Estimated by a model fitted to DFT

Compound  Space group  System  Functional  Result
WS2  P63/mmc  F migration by the interstitial mechanism, bulk 2H, charge +1  ML-r2SCAN  kinetic barrier to long-range diffusion 1.31 eV
hafnon, HfSiO4  -  S atom at an interstitial site, q = 0  ML-r2SCAN  hopping barrier for long-range diffusion 0.61 eV
ZnTe  -  Pt(i) [0], zinc-blende  ML-predicted r2SCAN  kinetic barrier to long-range diffusion 0.63 eV
ZnO  P63mc  interstitial N atoms [-1], wurtzite  ML-estimated HSE06  hopping barrier for long-range diffusion 1.71 eV
YOF  R-3m  -1 state of Sb_Y + V_Y complex, rhombohedral  ML-predicted HSE06  migration energy 3.32 eV
HfO2  P21/c  vacancy-assisted I on O sites (with V_O) [+1], monoclinic  ML-predicted r2SCAN  energy barrier for diffusion (excluding formation) 3.11 eV
bulk hexagonal BN  -  Ru_i in charge state 0  estimated r2SCAN  migration energy 0.31 eV
CdTe  F-43m  diffusing Ru interstitials in the +2 charge state, zinc-blende  ML-predicted r2SCAN  migration barrier 0.93 eV
zinc-blende ZnS  -  Pt on interstitial sites, q = +1  estimated r2SCAN  rate-limiting migration barrier 0.44 eV
BAs  -  +2 state of mobile interstitial C, zinc-blende  estimated r2SCAN  rate-limiting migration barrier 1.2 eV
MgO  Fm-3m  Sb(i) carrying total charge +1, rock-salt  ML-estimated r2SCAN  long-range migration barrier 0.98 eV
Al2O3  R-3c  Nb_i(+5), corundum  ML-predicted r2SCAN  migration barrier 4.71 eV